Estimates for ideal, clean interfaces

formula	functional	remark	ideal work of separation (W_sep) [J/m²]
P-6m2 ZrTe(10-10) on Pnnm PtGe2(110)	ML-r2SCAN+rVV10	-	0.73
Sb₂Se₃(101) with a TiIr₃(110) overlayer	ML-r2SCAN+rVV10	this method failed a lab check: work of separation	2.67
perovskite CaSnO₃(001) with a ZrRh₃(100) overlayer	ML-r2SCAN+rVV10	this method failed a lab check: work of separation	2.78
Tm(0001) with an In(101) overlayer	ML-r2SCAN+rVV10	-	2.4
Cmcm LaRh(001) on P63mc MgTe(10-10)	ML-r2SCAN+rVV10	this method failed a lab check: work of separation	1.2
RuAl(110) with a Be(0001) overlayer	ML-r2SCAN+rVV10	-	4.21
BaBiO₃(001) with a Pd(111) overlayer	ML-r2SCAN+rVV10	this method failed a lab check: work of separation	1.16
GeSe(001) with a Ba₂TiO₄(10-1) overlayer	ML-r2SCAN+rVV10	-	0.73